A fitted model's guesses for known or invented materials (not calculations):

[ML-DFT (r2SCAN)] GaLa4Mg in Pccm: plasma frequency = 2.33 eV
[ML-DFT (r2SCAN)] TbGeTePdPt in P-6m2: plasma frequency = 4.17 eV
[ML-DFT (r2SCAN)] NiCo3MgGd in R3m: plasma frequency = 3.19 eV
[ML-DFT (r2SCAN)] Y2C2Te in Cmcm: plasma frequency = 2.58 eV
[ML-DFT (r2SCAN)] Pd8Co in I4/mmm: plasma frequency = 5.93 eV
[ML-DFT (r2SCAN)] UCrOSe2 in C2/m: plasma frequency = 1.00 eV
[ML-DFT (r2SCAN)] Al4B2MoO2 in P-1: plasma frequency = 2.76 eV
[ML-DFT (r2SCAN)] Ir3Cu5Ga3MgCa6Ba2 in P3m1: plasma frequency = 2.83 eV
[ML-DFT (r2SCAN)] Ti4Rh3Zn in Fmmm: plasma frequency = 3.53 eV
[ML-r2SCAN+rVV10] BaSiSb3 in P1: plasma frequency = 2.89 eV
[ML-DFT (r2SCAN)] Co3Ga4Zr3Hf2Si3 in P-31m: plasma frequency = 2.29 eV
[ML-DFT (r2SCAN)] AgPd2La6 in Immm: plasma frequency = 1.81 eV